Machine-learning estimates, not calculations

When Cl on the Si site paired with a Si vacancy, q = +1 in SiC (4H) is calculated with ML-predicted r2SCAN, the long-range migration barrier is 5.47 eV.